Throughout this document, values are a machine-learned model's estimates of what the named functional would produce, not calculations or measurements. Some random noise has been added.

Q: What is the ML-predicted HSE06 pair binding energy for a single Ti interstitial immediately neighbouring Fe at an interstitial site in germanium (remark: all defects neutral)? A: 1.8 eV.
Density functional theory with ML-predicted HSE06 puts the association energy (energy released on pairing, with all species neutral) for silicon with the Sn_Si substitutional defect sitting right next to interstitial Ta at about 0.4 eV.
For a system consisting of TiN(001) deposited over Al at 6.5 atoms per nm² on SiC(110) (zinc blende structure) (remark: this method failed its lab check), the ML-predicted r2SCAN+rVV10 relaxed separation work (lower of the values for leaving the impurity on the film or on the substrate) is 1.6 J/m2.
The ML-predicted r2SCAN value of the dopant segregation energy (best interface site relative to the semiconductor interior, negative if the interface is preferred) for the vanadium interstitial at the boundary between Si(001) and a film of LaC2 (remark: an idealized interface) is -1.65 eV.
